Source of all values: a machine-learned model estimating the named method's output, not calculations or measurements. Some random noise has been added.

Based on surrogate HSE06, the complex binding energy for neutral defects (energy released on pairing) for the W_i-O_i associate in zinc-blende AlAs is estimated at 0.8 eV.
Applied to a single F interstitial at an interface site in the NbB/Ge(111) stack (remark: an idealized interface), surrogate r2SCAN gives the interface segregation energy (referenced to the dopant inside the semiconductor, negative if the best interface site attracts it) as -2.01 eV.
With surrogate HSE06, the interstitial binding energy (relative to the existing neutral cluster and a distant neutral interstitial, positive if bound) for the complex formed when one Mo atom in an interstitial position joins a vacancy whose nearest neighbours include two Ga in diamond-cubic germanium (#227) is 2.1 eV.
For a system consisting of Pd(111) on ZrO2(-111) (baddeleyite type) with C at 12.8 atoms per nm² trapped beneath the film (remark: this method failed a lab check: a work of adhesion's change between two substrates), the surrogate r2SCAN+rVV10 separation energy per unit area (after relaxation, impurity kept on the side that minimizes the energy) is about 1.10 J m⁻².
The surrogate HSE06 result for the binding energy (positive if they attract) (between neutral defects) of a palladium–arsenic defect pair (Pdᵢ–As_Ge) in rutile GeO₂ is 0.8 eV.
For the complex binding energy (neutral pair from neutral constituents, positive means attraction) of Pt on Y's site next to interstitial Sc in cubic Y2O3 (Ia-3), surrogate HSE06 yields about 4.8 eV.
Here the dopant segregation energy for an extra W atom between lattice sites placed at the V3Si (A15)-on-Si(110) interface (remark: an idealized interface) is given by surrogate r2SCAN as -2.76 eV.
Q: What is the surrogate r2SCAN interface segregation energy (lowest-energy interface site minus semiconductor bulk site) for substitutional Te on the Si site at the interface of Si(111) with an overlayer of Y (remark: an idealized interface)? A: about -4.0 eV.
Modelling diamond-cubic Ge (Fd-3m) containing Zr at an interstitial site attached to a single B4V defect (remark: all defects neutral) with surrogate HSE06, one finds that the binding energy of the added interstitial is about 5.01 eV.
For a Zn interstitial paired with a Cu interstitial in Ge, surrogate HSE06 gives the binding energy Eb (neutral pair from neutral constituents, energy cost of separating the pair) as about 0.7 eV.
Surrogate r2SCAN segregation energy (best interface site versus semiconductor bulk, negative values favour pile-up) for S on the Ge sublattice located at the Ge(001)/Hf2Si boundary (remark: an idealized interface): about -3.46 eV.
For an extra Cl atom between lattice sites at the Nb3Ge/Si(111) interface (remark: an idealized interface), surrogate r2SCAN gives the dopant segregation energy as -2.2 eV.
The E_b (neutral pair from neutral constituents, isolated defects minus complex) obtained with surrogate HSE06 for the complex formed by a Zn interstitial and a Ni interstitial in 2H-tungsten diselenide is 1.16 eV.
Here the binding energy (positive if they attract) (between neutral defects) for N on O's site next to interstitial Ti in rutile GeO2 (P42/mnm) is given by surrogate HSE06 as 3.8 eV.
With surrogate HSE06, the association energy (energy released on pairing) for neutral pair from neutral constituents for a nearest-neighbor Wᵢ–Na_Ga pair in GaAs is 2.3 eV.
